Estimates, from a fitted model

Columns: ML-estimated dielectric constant; ML-estimated bandgap [eV]; ML-estimated thermal conductivity κ [W/(m K)]; ML-estimated high-frequency dielectric constant
BaMn3V2CO11: 12.0, 2.1, 1.84, 4.00
Nd0.6Ho0.4ScO3: 23.4, 5.5, 2.29, 4.29
Ag2S2O7 (silver(I) disulfate): 9.7, 4.6, 1.17, 2.87
Al0.71In0.29N: 9.9, 3.8, 19.8, 4.66
ErTiNbO6: 25.5, 3.6, 2.16, 4.88
Sr3Sm3Ho4Al3O18: 18.4, 5.6, 2.26, 3.92
Ca2PrNbO6: 30.4, 3.9, 1.86, 4.31
Sr2K2S3O12 (P212121): 8.3, 7.5, 1.26, 2.48